Within ML-r2SCAN+rVV10, monoclinic Ba$_{2}$La$_{8}$Al$_{2}$P$_{2}$O$_{3}$ (#8) is found to have a shear modulus of 25.9 GPa.

Rb2AgTaO4 (Pbcm) was studied in ML-DFT-r2SCAN, where its shear modulus equals 11.5 GPa.

Within ML-DFT-r2SCAN, tetragonal TiGa$_{4}$Zn$_{2}$Sn (#123) is found to have a shear modulus of 31.5 GPa.

Within ML-DFT-r2SCAN, trigonal Ge$_{2}$Se$_{3}$ (#164) is found to have a shear modulus of 13.0 GPa.

Within ML-r2SCAN+rVV10, rhombohedral Bi$_{2}$SbTe$_{5}$ (#160) is found to have a shear modulus of 13.6 GPa.

Within ML-r2SCAN+D4, triclinic HfH$_{2}$MoO$_{6}$ (#1) is found to have a shear modulus of 33.6 GPa.

Within ML-r2SCAN+rVV10, tetragonal K$_{2}$CuGa$_{4}$Si$_{2}$ (#139) is found to have a shear modulus of 23.5 GPa.

Within ML-DFT-r2SCAN, orthorhombic Hf$_{16}$Ni$_{3}$Pt (#69) is found to have a shear modulus of 47.5 GPa.

BaMnMoS6 (P312) was studied in ML-r2SCAN+U+rVV10, where its shear modulus equals 18.3 GPa.

Within ML-r2SCAN+U+rVV10, Mg3V3CoSn3RuF24 (Cm) is found to have a shear modulus of 23.8 GPa.

tetragonal NbPd$_{6}$Au (#123) was studied in ML-DFT-r2SCAN, where its shear modulus equals 69 GPa.

Within ML-DFT-r2SCAN, Nd3Sb5O12 (Aea2) is found to have a shear modulus of 38.3 GPa.